# Estimates from a network trained on simulations for known or invented materials (not simulated directly)

* non-crystalline ZnO-Ga2O3-B2O3 (molar ratio 67.5:25.8:6.6): ML-r2SCAN+rVV10 (remark: a learned potential made the glass) energy of formation from the elements -1.9 eV per atom
* non-crystalline Bi2O3-TiO2-PbO (molar ratio 55:24.8:20.2): ML-r2SCAN+rVV10 (remark: a learned potential made the glass) energy of formation from the elements -1.7 eV per atom
* amorphous Si59Al21Ti20 oxide: ML-r2SCAN+rVV10 (remark: a learned potential made the glass) energy of formation from the elements -3.1 eV per atom
* non-crystalline Si0.41C0.48H0.11 (ρ = 2.305 g/cm³): ML-r2SCAN+rVV10 (remark: a learned potential made the glass) energy of formation from the elements 0.2 eV per atom
* amorphous Al60Mo40 oxide: ML-r2SCAN+rVV10 (remark: a learned potential made the glass) energy of formation from the elements -2.8 eV per atom
* non-crystalline Na2O-Nb2O5 (molar ratio 59:41): ML-r2SCAN+rVV10 (remark: a learned potential made the glass) energy of formation from the elements -2.5 eV per atom
* non-crystalline La2O3-SiO2-HfO2-Al2O3 (molar ratio 20:36:30.7:13.3): ML-r2SCAN+rVV10 (remark: a learned potential made the glass) energy of formation from the elements -3.5 eV per atom
* a-Ni85B8P7: ML-r2SCAN meta-GGA (remark: a learned potential made the glass) energy of formation from the elements 0.0 eV per atom
* amorphous Hf64Al31Ta5 oxide: ML-r2SCAN+rVV10 (remark: a learned potential made the glass) energy of formation from the elements -3.6 eV per atom
* amorphous Mo72N18B10: ML-r2SCAN meta-GGA (remark: a learned potential made the glass) energy of formation from the elements 0.0 eV per atom
* non-crystalline Si59N29O12 (ρ = 2.537 g/cm³): ML-r2SCAN+rVV10 (remark: a learned potential made the glass) energy of formation from the elements -0.9 eV per atom
* amorphous Zr44Si31La25 oxide: ML-r2SCAN+rVV10 (remark: a learned potential made the glass) energy of formation from the elements -3.5 eV per atom